README: all listed values are machine-learned estimates of what the stated method would give and should not be cited as calculations or measurements. Some random noise has been added.

For a system consisting of a single Ru interstitial with substitutional Sn on the Ge site as its nearest neighbour in SiGe (F-43m), the surrogate HSE06 defect binding energy (pair and separate parts all uncharged, positive means bound) is about 0.3 eV.
Our surrogate r2SCAN estimate of the work of adhesion (energy per area to part the interface into relaxed surfaces, leaving the impurity where the energy is lower) for CoAl(110) on WSi-ended W5Si3-type W5Si3(110) with 2.2 atoms/nm² of H between them (remark: not checked against measurements) is 3.3 J/m2.
The binding energy (drop in energy from two distant neutral defects to one neutral pair) obtained with surrogate HSE06 for N occupying one Ge site and one Mn atom in place of a host Ge atom on neighbouring sites in SiGe, ordered as zinc blende (the real alloy is random) is about 1.7 eV.
As for a film of Au(111) on delafossite-type PdCoO2(01-12) with O at a coverage of 0.83 ML at the interface (remark: this method has passed no lab check, and failed one on pairs that react), the relaxed work of adhesion with surrogate r2SCAN+rVV10 comes out at 0.6 J/m2.
The table lists the surrogate HSE06 complex binding energy (sum of the two neutral formation energies minus that of the neutral pair) for a complex of Ni occupying one Mo site and an added B atom on top of the layer at nearest-neighbour separation in monolayer MoSe2 as 3.1 eV.
The table lists the surrogate r2SCAN segregation energy (negative when the best interface site is more stable than a site inside the semiconductor) for B at an interstitial site at the plane of contact between Yb3Ge5 (AlB2 type with ordered vacancies) and Si(111) (remark: an idealized interface) as -1.42 eV.
Evaluating the relaxed adhesion energy (work per area to split the interface, minimized over which surface keeps the impurity) for TiN(001) on rock salt-type TaN(001) with Si impurities at 7.8e14 cm⁻² where the two meet (remark: this method has passed no lab check, and failed one on pairs that react) with surrogate r2SCAN+rVV10 gives about 2.22 J/m2.
For a system consisting of a vacancy with three Al and one Se on neighbouring lattice sites in germanium, the surrogate HSE06 total binding energy (energy released on assembling the neutral cluster from isolated neutral defects) is about 3.7 eV.
